Approximate values: calculated results with some random noise added.

Within approximate DFT-HSE06, the binding energy E_b (Zr_Si (q = 0) + F_i (q = 0) ⇌ (Zr_Si-F_i) (q = 0), energy cost of separating the pair) for the (F_i + Zr_Si) complex in α-quartz silica (P3221) (remark: Zr_Si–F_i can rearrange into a lower defect; F_i can rearrange into a lower defect) comes to about 0.54 eV.
Using approximate DFT-HSE06, we find that the binding energy E_b (Sb_Si (q = +1) + Te_Si (q = 0) ⇌ (Sb_Si-Te_Si) (q = +1), energy cost of separating the pair) for Sb on Si's site next to Te on Si's site in diamond cubic Si (Fd-3m) is 0.08 eV.
We consider the (Ti_Hf + Si_Hf) complex in zircon-type hafnium silicate (remark: the host may rearrange around Si_Hf–Ti_Hf(+2); the host may rearrange around Si_Hf(+2)), for which the approximate DFT-r2SCAN binding energy E_b (Si_Hf (q = +2) + Ti_Hf (q = 0) ⇌ (Si_Hf-Ti_Hf) (q = +2), energy cost of separating the pair) is 0.3 eV.
For the binding energy E_b (Ga_Al (q = 0) + O_N (q = +1) ⇌ (Ga_Al-O_N) (q = +1), energy cost of separating the pair) of the (O_N + Ga_Al) complex in 2H-aluminum nitride, approximate DFT-HSE06 yields about -0.1 eV.
Approximate DFT-HSE06 binding energy E_b (Fermi energy at mid-gap, energy cost of separating the pair) for the (Sn_Ga + As_N) complex in wurtzite gallium nitride: about -0.01 eV.
For the (S_O + Ba_Hf) complex in baddeleyite-type hafnia (remark: the host may rearrange around Ba_Hf(0)), the approximate PBE0 binding energy E_b (Ba_Hf (q = 0) + S_O (q = +2) ⇌ (Ba_Hf-S_O) (q = +2), energy cost of separating the pair) is about 3.62 eV.
In this work, the binding energy E_b (Fermi energy at the conduction band edge, energy cost of separating the pair) for B on Mg's site next to B on Mg's site in MgO (Fm-3m) (remark: some electrons of B_Mg(-2) may be the host's own) at the approximate DFT-HSE06 level is about 4.15 eV.
In this work, the binding energy E_b (N_O (q = -1) + Cu_i (q = +1) ⇌ (N_O-Cu_i) (q = 0), energy cost of separating the pair) for the (Cu_i + N_O) complex in sapphire (aluminum oxide) at the approximate PBE0 level is 1.36 eV.
Evaluating the binding energy E_b (Se_Si (q = +1) + V_Si (q = -1) ⇌ (Se_Si-V_Si) (q = 0), energy cost of separating the pair) for the (V_Si + Se_Si) complex in c-silicon with approximate DFT-r2SCAN gives about 2.70 eV.
Note on the (Si_Y + Ca_Y) complex in cubic yttria (Ia-3): binding energy E_b (Ca_Y (q = -1) + Si_Y (q = +2) ⇌ (Ca_Y-Si_Y) (q = +1), energy cost of separating the pair) with approximate DFT-HSE06 is about 1.1 eV.
The value we adopt for the approximate DFT-r2SCAN binding energy E_b (As_Te (q = -1) + Ga_Cd (q = +1) ⇌ (As_Te-Ga_Cd) (q = 0), energy cost of separating the pair) of the (Ga_Cd + As_Te) complex in cubic cadmium telluride is 0.95 eV.
With exchange and correlation described by approximate DFT-HSE06, the binding energy E_b (Fermi energy at mid-gap, energy cost of separating the pair) for Y on Al's site next to interstitial H in wurtzite AlN (P63mc) is 0.58 eV.
